Surrogate-model predictions

* diamond (C), interstitial K next to interstitial O: surrogate HSE06 neutral binding energy 0.98 eV